Output of a DFT surrogate for possibly hypothetical materials

With ML-HSE06 + SOC, we obtain for the junction between ZnxCd1−xSe (x = 0.4375) and Hg0.1875Cd0.0625Mg0.75Se (substrate: Zn0.625Cd0.375Se(001)) (remark: this method failed a lab check) a band offset VBM(Zn0.4375Cd0.5625Se) − VBM(Hg0.1875Cd0.0625Mg0.75Se) of 0.38 eV.
With ML-HSE06, we obtain for ordered Na2SiHgTe1.6Se2.4 (space group P21, #4) a predicted electronic band gap of 2.15 eV.
Calculations on the corundum-type Al2O3(11−20)–Pd(001) interface with ML-r2SCAN+rVV10 with HSE06 band edges yield a Schottky barrier height for electrons of 3.82 eV.
With ML-r2SCAN+D4, we obtain for the (010) Y2O2Te surface (space group Pnma, #62) an ionization potential of 4.99 eV.
Calculations on B0.86Si0.14O1.57 glass with ML-r²SCAN (remark: a learned potential made the glass) yield a low-frequency dielectric constant of 3.64.
With ML-r2SCAN+rVV10, we obtain for Li2HgBr4 (space group Fd-3m, #227) an enthalpy of formation of -1.22 eV per atom.
Calculations on Ba2Sb3PtRhAu3 (space group P-4m2, #115) with ML-r²SCAN yield an enthalpy of formation of -0.67 eV per atom.
With ML-r2SCAN+rVV10, we obtain for SrC2O4·H2O (space group P21/c, #14) an effective mass of holes of 7.6 m_e.
Calculations on Cd(SeH)Br (space group C2/m, #12) with ML-HSE06 yield a predicted electronic band gap of 2.86 eV.
Calculations on P-6m2 WN(0001) on Cmc21 Si2N2O(010) with ML-r2SCAN+rVV10 with HSE06 band edges (remark: this method failed a lab check) yield a Schottky barrier height for electrons of 3.80 eV.
With ML-r²SCAN, we obtain for Zr4TaGe3 (space group I4/mcm) a modulus of elasticity in shear of 75 GPa.
Calculations on the (103) BiInS3 surface (space group Pnma, #62) (from the bulk band edges) with ML-HSE06 yield an ionization potential of 6.66 eV.